Estimates for ideal, clean interfaces

compound; theory; remark; result
film of Nb (110) (Im-3m) on Bi2SiO5 (100) (Cmc21); ML-estimated r2SCAN+rVV10; this method failed a lab check: work of separation; work of separation (WoS) 3.84 J/m2
film of InTe (111) (Fm-3m) on LuMg (100) (Pm-3m); ML-estimated r2SCAN+rVV10; -; work of separation (WoS) 2.83 J/m2
film of PtS (110) (P42/mmc) on YVO4 (110) (I41/amd); ML-estimated r2SCAN+rVV10; -; work of separation (WoS) 0.68 J/m2
Nb(110) on B-ended Mo2B(001) (CuAl2 structure); ML-estimated r2SCAN+rVV10; this method has passed no lab check, and failed one on pairs that react; interfacial cleavage energy 5.15 J/m2